# Properties predicted by machine learning for possibly hypothetical materials (not calculations)

At the ML-r²SCAN level, Cr$_4$Si$_3$ (Pna2$_1$) (remark: without LO-TO splitting) shows a highest zone-center phonon frequency of 451 cm-1. At the ML-r2SCAN+rVV10 with HSE06 band edges level, KMgF$_3$ (100)/LuPO$_4$ (100) shows a valence offset (film less substrate) of -1.66 eV. According to ML-r²SCAN, NaZnAgH$_4$ (P1) has a mean electron effective mass of 0.57 m_e. At the ML-r2SCAN+rVV10 level, a stack of two Mg(OH)$_2$ monolayers (remark: this method failed a lab check) shows a work of separation of 0.553 J/m². According to ML-r2SCAN+rVV10, B$_{13}$C$_2$ (0001) on LaBr$_3$ (10$\bar{1}$1) (remark: this method failed a lab check) has a work of separation of 0.71 J/m². According to ML-r2SCAN+rVV10, Ni (111) on ZnF$_2$ (100) (remark: this method failed a lab check) has a work of separation of 0.88 J/m². At the ML-HSE level, AgCuHgI$_4$ (P222) shows a predicted band gap of 1.72 eV. At the ML-r2SCAN with HSE06's shift level, amorphous Se$_{0.56}$In$_{0.25}$Te$_{0.19}$ (remark: a learned potential made the glass; this method failed a lab check) shows a predicted Tauc gap of 1.03 eV.